Machine-learning estimates, not calculations

monoclinic hafnium(IV) oxide (P2$_1$/c), complex formed by W substituting for Hf and W substituting for Hf / ML-predicted HSE06 (remark: shallow levels aren't counted) / (2-/-) double acceptor level above the valence band: 5.05 eV
4H-carborundum, complex formed by a N interstitial and a F interstitial / ML-predicted HSE06 (remark: shallow levels aren't counted) / acceptor ionization energy (-/0): 2.01 eV
anatase TiO2 (I41/amd), Al on Ti's site next to Cu on Ti's site / ML-estimated HSE06 (remark: shallow levels aren't counted) / (0/+) donor level above the valence band: 0.63 eV
α-quartz SiO2 (P3221), As on Si's site next to B on Si's site / surrogate HSE06 (remark: shallow levels aren't counted) / (2-/0) transition level above the valence band: 5.4 eV
hexagonal La2O3 (P-3m1), Mo on La's site next to Nb on La's site / estimated HSE06 (remark: shallow levels aren't counted) / (4+/5+) transition level above the valence band: 2.12 eV
zinc-blende InP (F-43m), Cl on P's site next to I on P's site / estimated HSE06 (remark: shallow levels aren't counted) / (2+/4+) transition level above the valence band: 0.52 eV
cubic scandium sesquioxide, complex formed by Ga substituting for Sc and As substituting for Sc / ML-estimated HSE06 (remark: shallow levels aren't counted) / (4-/2-) transition level above the valence band: 5.45 eV
HfZrO$_4$ (hafnium zirconate) (Pc), complex formed by the Hf vacancy and Se substituting for O, an ordered alloy / ML-estimated HSE06 (remark: shallow levels aren't counted) / (2+/4+) transition level above the valence band: 1.63 eV